Learned estimates of DFT results for materials that may not exist (not first-principles results):

## tetragonal Cr1 Gd5 Ir3 La15 Rh24 in P4/mmm
ML-r²SCAN results
R(633 nm): 54.2 %

## tetragonal Au1 Co1 Ga2 Ir3 Ru2 in P4/mbm
ML-r²SCAN results
R(633 nm): 64.8 %

## orthorhombic Ca2 Sb1 Sn1 in Amm2
ML-r²SCAN results
R(633 nm): 41.1 %

## orthorhombic Mo3 Ta4 Zn1 in Pmmm
ML-r²SCAN results
R(633 nm): 59.3 %